Neural-network predictions for known or invented materials:

formula	space group	system	method	result
Rb2LiBiO3	P21/m	-	ML-HSE06	estimated band gap with SOC 3.83 eV
Pd4 Pt8 Th1	I4/mmm	-	ML-r2SCAN	free-carrier plasma energy without interband screening 3.86 eV
Ag4 Br20 Gd3 Lu1	Imm2	-	ML-r²SCAN+U+rVV10	maximum spin moment within an atomic sphere 6.93 μB
Al3 Ni1 Pt1 Rh1 Zr3	P$\bar{6}$	-	ML-r2SCAN	ρλ along the worst axis 118 ×10⁻¹⁶ Ω m²
Co1 Fe1 Ga2 Nb3 Rh3 Si2	C2/c	-	ML-r2SCAN	ρλ product along the best axis 25.8 ×10⁻¹⁶ Ω m²
Au1 Sc5 Te8	P$\bar{3}$m1	-	ML-r²SCAN+rVV10	energy separation between the two lowest conduction bands 0.12 eV
Mn1 S6 Sc2 Zr1	R3	-	ML-r2SCAN	largest piezoelectric energy harvesting (PEH) figure of merit 0.51 GPa
Au1 Fe1 Sc4	C2/c	-	ML-r2SCAN	average volume per atom 21.0 Å³/atom
Al1 Ba1 La1 O6 Ti1	F$\bar{4}$3m	-	ML-r2SCAN	∂E$_g$/∂p 14 meV/GPa
Au3 In3 Rh2 Si1	Cm	-	ML-r2SCAN	ratio of absorption cross-section to particle volume for a small sphere suspended in water at wavelengths of 400 to 700 nm 15.9 μm²/μm³
Mg1 Sc1 Sn2 Sr1	I$\bar{4}$m2	-	ML-r2SCAN	ε″ (interband, 3 eV) 12.6
Fe2 Ge1 Hf1	Fm$\bar{3}$m	at a temperature of 300 K	ML-r2SCAN	Wigner coherence term as a percentage of total κ$_L$ 0.4